Ca2MnV4PO12 (#143) / ML-r²SCAN+rVV10 / bulk modulus 127 GPa
Y2Zn2O5 (#43) / ML-r²SCAN / ΔHf -2.78 eV/atom
amorphous Hf69Pb31 oxide / ML-r²SCAN with HSE06's shift (remark: a learned potential made the glass; this method failed a lab check) / estimated Tauc gap 3.66 eV
Mg2Si5O12 (#44) / ML-HSE06 / estimated band gap 6.53 eV